| compound | symmetry | functional | estimated electronic band gap [eV] |
|---|---|---|---|
| W4Rb8Se3SCl5F15 | No. 2 | ML-HSE06 | 2.2 |
| Pt7Te13 | R3 | ML-HSE06 | 0.0 |